Task: estimate the ML-r²SCAN+rVV10 result for Hf3S5 in I41/a.
Answer: formation energy -1.78 eV atom⁻¹